Surrogate-model predictions

We ran ML-predicted HSE06 on H on C's site next to interstitial N in 4H-SiC (remark: shallow levels aren't counted) and found that its charge transition level (-1/-2) below the conduction band minimum is 0.24 eV.
When S on the O site paired with a Cr interstitial in monoclinic HfO2 is calculated with ML-estimated HSE06, the binding energy for S_O(0) + Cr_i(+3) → S_O–Cr_i(+3) is 0.45 eV.
When a V_Ga vacancy next to a V_Ga vacancy in hexagonal GaN is calculated with ML-estimated HSE06, the binding energy, neutral complex from neutral partners is 1.22 eV.
We ran ML-predicted HSE06 on a Ni_Al substitution next to interstitial H in wurtzite AlN [P63mc] and found that its binding energy of the -2 complex is -0.1 eV.